A fitted model's guesses for known or invented materials (not simulated directly):

- V₂Sb₄O₃F₂₄ [P6/mmm]: ML-r2SCAN+U+rVV10 transverse sound speed 1.56 km/s
- Zr₁₅Zn₁₀Ni₂₄Pd₂Au₉ [R3]: ML-DFT-r2SCAN transverse sound speed 2.42 km/s
- Ga₂Si₁₅GeMo₆Rh₃ [P4mm]: ML-DFT-r2SCAN transverse sound speed 4.52 km/s
- RbAcSe₂ [P2/m]: ML-r2SCAN+rVV10 transverse sound speed 1.84 km/s
- LaRhAl [P6̄2m]: ML-DFT-r2SCAN transverse sound speed 2.08 km/s
- BaAs₃ [C2/m]: ML-DFT-r2SCAN transverse sound speed 2.12 km/s
- ordered Mn₂As₀.₅P₀.₅ [P4/mmm]: ML-r2SCAN+rVV10 transverse sound speed 2.69 km/s
- Hf2Zr2Cr3O [R-3m]: ML-DFT-r2SCAN transverse sound speed 2.80 km/s
- Cu₂BiGaSe₄ [I4̄]: ML-DFT-r2SCAN transverse sound speed 1.35 km/s
- FrMoO2F3 [Imma]: ML-DFT-r2SCAN transverse sound speed 1.44 km/s
- YAsTe [P4/nmm]: ML-DFT-r2SCAN transverse sound speed 2.51 km/s
- YZnAgSi₂ [I4̄m2]: ML-DFT-r2SCAN transverse sound speed 2.83 km/s